# Predictions of a model fitted to DFT

- interface between CuPd(110) and PdSi(011): ML-r²SCAN+rVV10 (remark: this method failed a lab check) work of separation W_sep 3.32 J/m^2
- interface between Fe(110) and LaScO3(010): ML-r²SCAN+rVV10 (remark: this method failed a lab check) work of separation W_sep 1.77 J/m^2
- interface between Pd(111) and polar orthorhombic hafnia-structured HfO2(100): ML-r²SCAN+rVV10 (remark: this method failed a lab check) work of separation W_sep 1.34 J/m^2
- interface between Zn(0001) and PdCoO2(01−12): ML-r²SCAN+rVV10 (remark: this method failed a lab check) work of separation W_sep 1.48 J/m^2
- interface between CuZn(110) and TiC(001): ML-r²SCAN+rVV10 (remark: this method failed a lab check) work of separation W_sep 2.17 J/m^2
- interface between Bi(0001) and Pt2Si(100): ML-r²SCAN+rVV10 (remark: this method failed a lab check) work of separation W_sep 1.27 J/m^2
- interface between Pb(001) and quartz-structured SiO2(0001): ML-r²SCAN+rVV10 (remark: this method failed a lab check) work of separation W_sep 0.21 J/m^2
- interface between Ba(110) and MgF2(101): ML-r²SCAN+rVV10 (remark: this method failed a lab check) work of separation W_sep 0.62 J/m^2
- Ti(0001) on KCl(001) (rock salt structure): ML-r²SCAN+rVV10 (remark: this method failed a lab check) work of separation W_sep 0.55 J/m^2
- interface between Ni(001) and CaTiO3(001): ML-r²SCAN+rVV10 (remark: this method failed a lab check) work of separation W_sep 1.58 J/m^2
- interface between Sc(0001) and polar orthorhombic hafnia-structured ZrO2(110): ML-r²SCAN+rVV10 (remark: this method failed a lab check) work of separation W_sep 2.51 J/m^2
- Pd(001) on TaSi2(10−11) (C40 structure): ML-r²SCAN+rVV10 (remark: this method failed a lab check) work of separation W_sep 4.53 J/m^2
- interface between Sn(100) and SnO2(110): ML-r²SCAN+rVV10 (remark: this method failed a lab check) work of separation W_sep 1.21 J/m^2
- interface between Mo(110) and BeO(10−10): ML-r²SCAN+rVV10 (remark: this method failed a lab check) work of separation W_sep 1.11 J/m^2
- interface between CoAl(110) and anatase-structured TiO2(001): ML-r²SCAN+rVV10 (remark: this method failed a lab check) work of separation W_sep 1.43 J/m^2
- La(001) on GeO2(101) (rutile structure): ML-r²SCAN+rVV10 (remark: this method failed a lab check) work of separation W_sep 4.01 J/m^2
- Ni(111) on LaAlO3(10−10) (rhombohedral perovskite structure): ML-r²SCAN+rVV10 (remark: this method failed a lab check) work of separation W_sep 1.24 J/m^2
- Pt3Sn(111) on TiO2(110) (brookite structure): ML-r²SCAN+rVV10 (remark: this method failed a lab check) work of separation W_sep 0.74 J/m^2
- interface between Pd(001) and Ta2C(01−11): ML-r²SCAN+rVV10 (remark: this method failed a lab check) work of separation W_sep 4.57 J/m^2
- interface between CoAl(110) and MgF2(101): ML-r²SCAN+rVV10 (remark: this method failed a lab check) work of separation W_sep 0.52 J/m^2
- interface between CoAl(110) and NbN(110): ML-r²SCAN+rVV10 (remark: this method failed a lab check) work of separation W_sep 3.35 J/m^2
- interface between Li(110) and baddeleyite-structured ZrO2(111): ML-r²SCAN+rVV10 (remark: this method failed a lab check) work of separation W_sep 1.20 J/m^2
- interface between Cu(111) and C49-structured TiSi2(111): ML-r²SCAN+rVV10 (remark: this method failed a lab check) work of separation W_sep 2.76 J/m^2
- interface between TiN(001) and TiSi(001): ML-r²SCAN+rVV10 (remark: this method failed a lab check) work of separation W_sep 1.73 J/m^2